Task: estimate the ML-DFT (r2SCAN) result for a neutral Cu vacancy in Ca7Cu6Si5Se8O12 (I-4) (Cu-rich).
Answer: defect formation enthalpy ΔH_f -0.02 eV

Task: estimate the ML-r²SCAN+U result for a neutral oxygen-site vacancy in MgGeO₂ (P2₁/c) (O-rich).
Answer: defect formation enthalpy ΔH_f 5.09 eV

Q: What does ML-DFT (r2SCAN) give for a neutral manganese-site vacancy in manganese ruthenium carbide Mn₃RuC (P4̄m2) (Mn-rich)?
A: The defect formation enthalpy ΔH_f is 1.81 eV.

Task: estimate the ML-r²SCAN+rVV10 result for a neutral antimony-site vacancy in BaTe₂Sb₂ (P2₁/m) (Sb-rich).
Answer: defect formation enthalpy ΔH_f 0.47 eV

Q: What does ML-r²SCAN+U give for a neutral oxygen-site vacancy in nickel molybdenum oxide Ni₃MoO₆ (P1̄) (O-rich)?
A: The defect formation enthalpy ΔH_f is 3.62 eV.

Task: estimate the ML-DFT (r2SCAN) result for a neutral Sb vacancy in FePdSb6 (C2/m) (Sb-rich).
Answer: defect formation enthalpy ΔH_f 2.14 eV

Task: estimate the ML-r²SCAN+rVV10 result for a neutral selenium-site vacancy in yttrium selenide YSe₅ (Cmcm) (Se-rich).
Answer: defect formation enthalpy ΔH_f 0.22 eV

Task: estimate the ML-DFT (r2SCAN) result for a neutral tellurium-site vacancy in scandium vanadium telluride Sc₃VTe₂ (Fddd) (Te-rich).
Answer: defect formation enthalpy ΔH_f 3.93 eV